In0.4375Al0.5625As0.625Sb0.375–AlGaSb (Al fraction 0.9375) heterointerface, strained to GaSb (001) by ML-HSE06 + SOC (remark: this method failed a lab check) → CBM of Al0.9375Ga0.0625Sb relative to In0.4375Al0.5625As0.625Sb0.375 0.56 eV
Al0.125Ga0.875As0.75Sb0.25–Al0.625Ga0.375As0.375Sb0.625 heterointerface, strained to InAs (001) by ML-HSE06 + SOC (remark: this method failed a lab check) → CBM of Al0.625Ga0.375As0.375Sb0.625 relative to Al0.125Ga0.875As0.75Sb0.25 0.77 eV
cadmium selenide–Zn0.375Mg0.625Se0.375Te0.625 heterointerface, strained to InP (001) by ML-HSE06 + SOC (remark: this method failed a lab check) → CBM of Zn0.375Mg0.625Se0.375Te0.625 relative to CdSe 1.33 eV
GaAsP (P fraction 0.3125)–AlGaAs (Al fraction 0.875) heterointerface, strained to InP (110) by ML-HSE06 + SOC (remark: this method failed a lab check) → CBM of Al0.875Ga0.125As relative to GaAs0.6875P0.3125 0.60 eV